Values estimated by a neural network for possibly hypothetical materials (not calculations)

crystal & space group & system & method & remark & result \\
\hline
Zn$_3$O$_2$Se & #14 & - & ML-HSE06, on the structure from r2SCAN+U & - & ε$_∞$ 4.85 \\
LiZrSe$_2$ (0001) surface & #187 & - & an ML model of the study of adsorption in HSE06 (starting from r2SCAN+rVV10's structures) & - & HSE06 adsorption energy of H 0.64 eV \\
Li$_2$CaTiO$_4$ & #31 & - & ML-r²SCAN & - & G 32.0 GPa \\
non-crystalline 56.4Ta$_2$O$_5$·17.3Bi$_2$O$_3$·18.2TiO$_2$·8.2La$_2$O$_3$ & - & - & ML-r2SCAN+rVV10 & a learned potential made the glass & formation energy per atom (E$_{form}$) -2.90 eV per atom \\
CoAl(110)/C-ended WC(0001) (tungsten carbide structure) stack & - & - & ML-r2SCAN+rVV10 & this method failed a lab check & work of separation 5.74 J m⁻² \\
Ca$_2$MnGaS$_5$ & #36 & - & ML-r²SCAN & without LO-TO splitting & top zone-centre optical mode 399 cm-1 \\
Ba$_2$RuIrO$_6$ & #12 & neutral Ba-site vacancy, at the Ba-rich extreme & ML-r²SCAN & - & formation enthalpy 6.51 eV \\
rhombohedral ZnCO$_3$(10-14) grown on orthorhombic YCrO$_3$(110) & - & - & ML-r2SCAN+rVV10 with HSE06 band edges & - & valence-band edge of ZnCO$_3$ above that of YCrO$_3$ -1.33 eV \\
Al with Pt in solid solution (900 K) & - & - & ML-r²SCAN & - & intergranular segregation free energy -0.55 eV \\
a-Pr$_2$Zr$_2$O$_7$/GaN & - & - & ML-r2SCAN with hybrid band edges & a learned potential made the glass; this method failed a lab check; 4f levels left out & conduction-band edge of Pr$_2$Zr$_2$O$_7$ above that of GaN 1.57 eV \\
amorphous SiO$_2$/HfO$_2$ stack with an oxide layer whose cations are 75% niobium and 25% titanium & - & - & ML-r²SCAN & a learned potential made the glass; this method failed a lab check; the HfO2 is largely crystalline & threshold voltage shift ΔV$_{th}$ -0.199 V \\
LaCu$_3$ & #166 & - & ML-r²SCAN & - & ΔE$_f$ -0.13 eV per atom \\
LaTa$_3$O$_9$ & #11 & - & ML-r²SCAN & - & m$_h$* 3.2 mₑ \\
YRhZn$_3$ (1 0 0) surface & #11 & - & ML-RPBE & - & E$_{ads}$(H) from RPBE -0.22 eV \\
NaMg$_2$Zr$_3$ (10-17) surface & #187 & - & ML-RPBE & - & E$_{ads}$(H) from RPBE -0.76 eV \\
Sc$_2$ZrC$_2$ & #164 & - & ML-r²SCAN & - & ΔE$_f$ -0.75 eV per atom \\
hydridosilsesquioxane (H$_2$Si$_2$O$_3$) & #5 & - & ML-r²SCAN & - & estimated E$_g$ 6.86 eV \\
ordered Mg$_{0.25}$Zn$_{0.75}$Te & #121 & Li replacing Zn & an ML model of the study of a defect (r2SCAN, against HSE06's band edges, with one trapped carrier's self-interaction removed) & further charges may be stable & E$_{form}$ (mid-gap Fermi level, growth conditions favoring the defect) -0.13 eV \\
Dy3Si3Ag16Sn5 & Pm & - & ML-r²SCAN & - & plasma energy 3.07 eV \\
francium (Fr) & #166 & Ru at infinite dilution & ML-r2SCAN+rVV10 & - & solution energy E$_{sol}$ (elemental solute reference) 1.93 eV \\
RhSi deposited on 6H-SiC(0001) & - & - & ML-r2SCAN with HSE06 band edges & this method failed a lab check & n-SBH 1.36 eV \\
amorphous Ge29As22Te49 & - & - & ML-r2SCAN+D3 & a learned potential made the glass & estimated energy gap excluding band tails 0.99 eV \\
SmCu6B3Mo3O21 & P1 & Mg on Cu's site, in the growth that favours it most & ML-r2SCAN with HSE06 band edges & further charges may be stable & formation energy with the Fermi level at midgap 0.76 eV \\
Y$_2$HfNb$_2$Ge$_4$ & #14 & - & ML-r²SCAN & - & bulk modulus B 127 GPa \\